Estimates, from a fitted model

# ML-estimated bandgap [electron-volts]; ML-estimated Debye characteristic temperature [kelvins]; ML-estimated volume modulus [GPa]; ML-estimated volume per atom [Å³ per atom]; ML-estimated high-frequency relative permittivity
LuCo2O4, 1.76 425 190 10.89 5.1
Au2BaGeSe4, 1.65 148 31 27.3 7.3
Fe2CdS4, 0.87 259 49 20.8 7.8
Y0.96Pr0.04PdSb, 0.22 279 90 23.0 15.5
Sc0.98Ga0.02CuCa0.03O2, 3.94 454 150 12.81 4.92
Sb1.98Bi0.02Se3, 1.10 176 31 27.1 16.1
K3Ta9(WO8)4, 2.35 412 170 13.01 4.76
K12ZrNi3S11, 1.52 231 23 27.5 3.70
Ba4IrO6, 0.86 277 90 17.22 5.0
Te3Sn, 0.51 149 27 32.3 25.0
Ca(LaO2)2, 5.19 393 100 15.76 4.20
Rb6PtC4S6, 2.52 168 19 27.7 3.54
RbHfCuSe3 (Pnma), 1.07 188 38 24.9 7.4
Ge2Sb2Te4Se0.8S0.2, 0.61 187 39 28.6 32.3
Ag3NbS3.83Se0.17, 2.34 181 27 24.9 5.1
Cu2.0394Ag0.0206Zn1.02Ge0.57Si0.41Se4, 1.58 266 69 21.5 8.1
Al7BiO12, 4.91 649 180 10.07 3.59
K4Ag9(SbSe3)4, 1.60 142 23 26.8 7.4
LiInSe1.96S0.04, 2.69 224 36 25.6 5.1
Cs2PrCu3Te4, 1.26 172 29 30.7 7.5
KTmO0.04Se1.96 (R-3m), 3.19 237 42 27.8 4.99
Rb2LiInBr6 (Fm-3m), 3.62 152 18 31.5 3.12
Zn2HgCuS4, 1.59 264 71 20.2 6.6
PrKCdP2, 1.52 272 48 26.1 8.9
Rb2BaNb2Te11, 0.80 145 20 35.7 9.1
NaLuTe2O6, 3.93 269 43 15.45 3.68
Sr1.75Mn0.25V2Se3I15, 1.31 114 13 38.8 5.7
Ag2ZnSnTe3.2S0.8, 0.90 171 41 29.2 9.2
BiSeBr0.81I0.19 (Pnma), 1.45 134 25 29.7 9.6
La3AlS6, 2.84 289 69 24.0 6.2
CsScO2, 4.90 308 68 18.71 3.51
W0.92Mo0.08S2, 2.08 261 57 17.74 11.3